Estimates, from a fitted model

Columns: ML-estimated modulus of rigidity [GPa]; ML-estimated volume per atom [Å³]; ML-estimated Debye temperature Θ_D [K]; ML-estimated Young's modulus [GPa]; ML-estimated melting temperature [kelvin]
Ni2GeH2O5, 55, 9.2, 520, 140, 1400
C2/c K2Ni2B12O21, 39.2, 10.9, 552, 100, 1300
ferrous selenate, 32.4, 13.1, 369, 80, 960
Fe2ScB2, 104, 10.5, 626, 260, 1800
Fe0.95Cu0.05, 73, 11.9, 447, 190, 1600
Pt4AlSc, 88, 15.3, 300, 230, 1900
Ni3Tb2Br12, 9.6, 28, 149, 25, 900
P4/mbm Sn2YbC2, 41.5, 18.1, 258, 100, 1500
Ga2Fe3Ge3O12, 73, 10.5, 540, 190, 1600
Ca2.99Mg0.01Fe1.96Al0.04Ti3O12, 83, 11.4, 635, 210, 1900
Ag2F3GeN, 12.7, 14.7, 190, 34, 720
HfCo2S4, 44.3, 16.9, 329, 110, 1500
R-3 Ga3CrO6, 95, 10.1, 594, 250, 2000
GaLiH6N2, 13.4, 9.8, 374, 33, 510
Na0.82Ca0.032Al0.968Mg0.18Si2O6, 83, 10.1, 766, 200, 1700
Fe2SrBi2O7, 44.3, 13.6, 316, 110, 1400